Ag [Fm-3m], dilute Cu solute
functional: ML-r2SCAN
solution enthalpy referenced to the pure solute element: 0.42 eV

NbGa₃/Ga₂AsP(001)
functional: ML-r2SCAN with HSE06 band edges
remark: this method failed a lab check
n-SBH: 0.99 eV

In [I4/mmm], dilute Ag solute
functional: ML-r2SCAN
solution enthalpy referenced to the pure solute element: 0.30 eV

Pd₄Sn₄Zn₃Zr₄ [P4/nmm]
functional: ML-r2SCAN
modulus of rigidity (G): 46.0 GPa

O₃RaRu [P1̄]
functional: ML-PBEsol+U
remark: without LO-TO splitting
highest optical phonon frequency at Γ: 693 cm⁻¹

amorphous Zn-La-Ga-O-N (cation ratio Zn:La:Ga = 89:6:5, N/(N+O) = 0.16)
functional: ML-r2SCAN+rVV10
remark: a learned potential made the glass
Young's modulus (Y): 91 GPa

Tl in Ag at 800 K
functional: ML-r2SCAN
free energy of grain boundary segregation: -0.23 eV

Ge₃Mo₅N [P6₃/mcm], (112̄2) face
functional: ML-r2SCAN
surface energy: 1.56 J/m2